# Values estimated by a neural network for real and hypothetical materials

ML-r2SCAN with HSE06's shift predicts that amorphous Al46Sr28Ba19Ca7 oxynitride with 32% N (remark: a learned potential made the glass; this method failed a lab check) has a predicted optical band gap (Tauc) of 3.25 eV.

ML-r2SCAN with HSE06's shift predicts that amorphous Al₂O₃-HfO₂-Lu₂O₃-SiO₂ (molar ratio 31.2:44.9:13.8:10.1) (remark: a learned potential made the glass; this method failed a lab check) has a predicted optical band gap (Tauc) of 5.80 eV.